Values estimated by a neural network for materials that may not exist (not calculations):

We ran ML-r2SCAN on ScTi2Zn3 in P4/mmm, tetragonal and found that its CIELAB lightness L* is 77.6.

We ran ML-r2SCAN with HSE06 band edges on Mn at the Y position in wakefieldite (YVO4) (at the allowed chemical potentials that minimize its formation energy) (remark: further charges may be stable) and found that its ΔE_f(q = +1) with the Fermi energy at the VBM is 0.23 eV.